Rough figures, taken from calculations and perturbed at random

monoclinic HfO2 (P21/c), complex of a Sr_Hf substitution and an O vacancy by approximate HSE06 → binding energy (attraction positive) for Sr_Hf(-2) + v_O(+2) → Sr_Hf–v_O(0) 1.85 eV